# Learned estimates of DFT results for possibly hypothetical materials

We ran an ML model of the study of adsorption in HSE06+D4 (starting from r2SCAN+rVV10's structures) on the (11-21) surface of LuCuSeS in P3m1 and found that its E_ads(O) from HSE06+D4 is 0.95 eV.

When migration of the Pt interstitial in monoclinic CoPt in Pm (path: the easiest) is calculated with ML-HSE06 on a learned potential's paths, the migration barrier is 0.46 eV.

We ran ML-r2SCAN with HSE06 band edges on the point defect P_{Se} in orthorhombic K2ZrSe3 in Cmc21 (remark: further charges may be stable) and found that its E(-/0) - E_VBM is 1.00 eV.

We ran ML-r2SCAN+U on the (0 0 1) surface plane of orthorhombic ScFeO3 in Pnma (from the bulk band edges) and found that its ionisation energy is 5.99 eV.

We ran ML-DFT-r2SCAN on the (01-11) surface plane of trigonal Ac3Al5SnO14 in P321 (from the bulk band edges) and found that its ionisation energy is 6.69 eV.

When hexagonal Rb6Hf2TeSe9 in P63 is calculated with ML-r2SCAN+rVV10, the m_h is 4.1 m_0.

When tetragonal Li4SnGe3As4 in I-4 is calculated with ML-DFT-r2SCAN, the predicted electronic band gap is 1.06 eV.

When Na(110) on SrSnO3(001) (orthorhombic perovskite structure) is calculated with ML-r2SCAN+rVV10 (remark: this method failed a lab check), the ideal work of separation is 1.45 J/m².

We ran ML-r2SCAN with HSE06 band edges on Fe replacing Ce in CeTiO<sub>4</sub> in P2/c, no. 13 (remark: further charges may be stable) and found that its E(0/+) - E_VBM is 1.07 eV.

We ran ML-DFT-PBEsol on orthorhombic Ti2GaN in Cmcm and found that its electrical resistivity at 300 K is 37.0 μΩ-cm.

We ran ML-r2SCAN+rVV10 with HSE06 band edges on Au (110)/ML HfS2 (remark: this method failed a lab check) and found that its n-type barrier height is 0.29 eV.

When GdN in P63mc is calculated with ML-DFT-r2SCAN, the shear modulus is 36.3 GPa.

When LiEr2AgSn2Se6 in P-421m is calculated with ML-DFT-HSE06, the high-frequency relative permittivity is 10.3.

We ran ML-DFT-r2SCAN on orthorhombic Sc3Ag4Al4 in Immm and found that its predicted electronic band gap is 0.00 eV.

When the point defect V_{Fe}⁰ in cubic CaFe3Ti4O12 in Im-3 (Fe-rich chemical potentials) is calculated with ML-r2SCAN+U, the ΔE_f is 1.64 eV.

We ran ML-DFT-HSE06 on the point defect Ni_{Mg} in monoclinic MgBe2S3 in Cc (remark: further charges may be stable) and found that its E(0/+) - E_VBM is 0.23 eV.

We ran ML-HSE06 + spin-orbit coupling on the InAlN (In content 37.5%)/InGaN (In content 18.75%) heterojunction, coherently strained to (10−10)-oriented GaN (remark: this method failed a lab check) and found that its conduction band step from In0.375Al0.625N to In0.1875Ga0.8125N is -0.12 eV.

When the (0001) surface plane of trigonal Al2CF2 in P-3m1 is calculated with ML-r2SCAN+D4, the ionisation energy is 5.72 eV.

When orthorhombic InY3Se6 in Cmc21 is calculated with ML-DFT-r2SCAN, the predicted electronic band gap is 1.87 eV.

When the (2 1 0) surface plane of cubic RaF2 in Fm-3m (from the bulk band edges) is calculated with ML-DFT-r2SCAN, the ionisation energy is 7.18 eV.

We ran ML-DFT-HSE06 on monoclinic CrSb2Br3Cl6 in C2/m and found that its predicted electronic band gap is 2.58 eV.

We ran ML-r2SCAN+rVV10 with HSE06 band edges on the Si2N2O (100) [Cmc21]/ZrSe2 (0001) [P-3m1] heterointerface and found that its valence band step from ZrSe2 to Si2N2O is -3.18 eV.

When CuSbNbO6 in C2/c is calculated with ML-r2SCAN+U, the E_form is -1.89 eV per atom.

When melt-quenched amorphous (SiO2)0.765(La2O3)0.136(Nb2O5)0.099 is calculated with ML-DFT-r2SCAN (remark: a learned potential made the glass), the static relative permittivity ε_r is 9.5.